AcCdSn₂ (space group Pnma); ML-DFT-r2SCAN; shear modulus 25.0 GPa
Sc₄Zn₇Ga₂Ir₇ (space group P2₁/m); ML-DFT-r2SCAN; shear modulus 51 GPa
Nb4AgSnC2 (space group P-6m2); ML-DFT-r2SCAN; shear modulus 77 GPa
Ti3Au2Al (space group R-3m); ML-DFT-r2SCAN; shear modulus 65 GPa
K₂Zr₃As₃ (space group P6̄m2); ML-r²SCAN+rVV10; shear modulus 21.6 GPa
ZnCo₆Ni₆Au (space group R3m); ML-DFT-r2SCAN; shear modulus 80 GPa
ordered LaP₀.₇₅Sb₀.₂₅ (space group Pm3̄m); ML-r²SCAN+rVV10; shear modulus 44.3 GPa
Co₂CuGe₃ (space group P2₁); ML-DFT-r2SCAN; shear modulus 79 GPa
SnVO₄ (space group C2/m); ML-DFT-r2SCAN; shear modulus 88 GPa
KCrHP₃O₁₀ (space group P1̄); ML-r²SCAN+U; shear modulus 36.2 GPa
C₉H₁₀LaI₃O₉ (space group P1̄); ML-r²SCAN+rVV10; shear modulus 8.9 GPa
Mg₉InGa₂ (space group P4/mmm); ML-DFT-r2SCAN; shear modulus 25.6 GPa